Rb2CdSnO4 [I-42m, No. 121] by ML-r²SCAN+rVV10 => density-of-states mass md* for holes 5.6 m₀
BaRaSr2O4 [P2_12_12, No. 18] by ML-r²SCAN+rVV10 => density-of-states mass md* for holes 3.04 m₀
LaAl2As3 [Cmc2_1, No. 36] by ML-r²SCAN => density-of-states mass md* for holes 0.91 m₀
TaOBr2 [C2/m, No. 12] by ML-r²SCAN+rVV10 => density-of-states mass md* for holes 13.8 m₀
KRb2TlSn4O6 [C2/c, No. 15] by ML-r²SCAN+rVV10 => density-of-states mass md* for holes 1.12 m₀
MnSc2S4 [C2/m, No. 12] by ML-r²SCAN => density-of-states mass md* for holes 1.93 m₀
BaCaCuO3 [Imm2] by ML-r²SCAN => density-of-states mass md* for holes 3.60 m₀
ordered Sr0.5Ca3.5Br6O [P-1, No. 2] by ML-r²SCAN+rVV10 => density-of-states mass md* for holes 5.4 m₀
Rb3La(IO3)6 [P-1, No. 2] by ML-r²SCAN => density-of-states mass md* for holes 5.6 m₀
Gd4N2TeS2 [C2/m, No. 12] by ML-r²SCAN => density-of-states mass md* for holes 0.91 m₀
CsTbSnS3 [P2_1/m, No. 11] by ML-r²SCAN+rVV10 => density-of-states mass md* for holes 2.50 m₀
Ba2CaAg6O6 [C2/c] by ML-r²SCAN => density-of-states mass md* for holes 3.41 m₀
BaMg3Si10O6N12 [P1, No. 1] by ML-r²SCAN => density-of-states mass md* for holes 5.1 m₀
Cs2OSeI4 [R3c, No. 161] by ML-r²SCAN+rVV10 => density-of-states mass md* for holes 4.1 m₀
Co(NH3)6(SPbN)Cl2 [C2/m] by ML-r²SCAN+rVV10 => density-of-states mass md* for holes 6.1 m₀
Te8H10O8 [P2_1/c, No. 14] by ML-r²SCAN+rVV10 => density-of-states mass md* for holes 1.94 m₀
Cu2SnPS4F [C2] by ML-r²SCAN+rVV10 => density-of-states mass md* for holes 1.79 m₀
PbBiVO5 [P-1, No. 2] by ML-r²SCAN => density-of-states mass md* for holes 3.05 m₀
SrTiGeO5 [P2_1/c, No. 14] by ML-r²SCAN+rVV10 => density-of-states mass md* for holes 7.6 m₀
Bi2O2Cl7 [P4/n, No. 85] by ML-r²SCAN+rVV10 => density-of-states mass md* for holes 9.9 m₀
K2ZnF5 [P4/mmm, No. 123] by ML-r²SCAN => density-of-states mass md* for holes 7.3 m₀
CsPb(CO3)Br [P-6m2, No. 187] by ML-r²SCAN => density-of-states mass md* for holes 2.85 m₀
C7H12N2O6 [P2_1, No. 4] by ML-r²SCAN+rVV10 => density-of-states mass md* for holes 10.0 m₀
Rb4AuBr2Cl [P2/m] by ML-r²SCAN+rVV10 => density-of-states mass md* for holes 5.9 m₀